ML-DFT (r2SCAN) gives tetragonal LaZn$_{8}$ (I4/mmm, No. 139) a plasma frequency ω$_{p}$ of 5.2 eV.

ML-HSE06 + spin-orbit coupling predicts that the interface of GaAs with Al$_{0.625}$Ga$_{0.375}$As$_{0.6875}$P$_{0.3125}$, strained to Si$_{0.25}$Ge$_{0.75}$ (001) (remark: this method failed a lab check) has an E$_{c}$(Al$_{0.625}$Ga$_{0.375}$As$_{0.6875}$P$_{0.3125}$) - E$_{c}$(GaAs) of 0.1 eV.

ML-r2SCAN+rVV10 predicts that 57WO$_{3}$·43HfO$_{2}$ glass (remark: a learned potential made the glass) has a dens. of 6.6 g/cm^3.

ML-DFT (r2SCAN) predicts that tetragonal Sr$_{2}$BiN$_{2}$ (P4/mbm, No. 127) has a B$_{0}$ of 46 GPa.

ML-hybrid DFT (HSE06) predicts that ThAl4C4 (P-1) has a static dielectric constant of 29.

ML-DFT (r2SCAN) predicts that amorphous C92Al8 (remark: a learned potential made the glass) has a dens. of 4.2 g/cm^3.

ML-r2SCAN+U, with PBEsol+U's ε∞ gives triclinic Li$_{5}$Mn$_{3}$Sb$_{2}$O$_{10}$ (P1, No. 1) a static dielectric constant of 18.

ML-r2SCAN+rVV10 predicts that Na4RhB5 (I4/m) has a predicted electronic band gap of 0.0 eV.